| Compound | Symmetry | Method | Minimum unscreened plasma frequency [eV] |
|---|---|---|---|
| SnGa₂Al₃La₂ | Imm2 | ML-DFT-r2SCAN | 3.20 |
| Ba₄Ag₃MgCa₂ | P-4m2 | ML-DFT-r2SCAN | 2.29 |
| HfZr₂MgS₆ | R3 | ML-DFT-r2SCAN | 1.34 |
| Ag₂IrCa₄ | C2/m | ML-DFT-r2SCAN | 2.79 |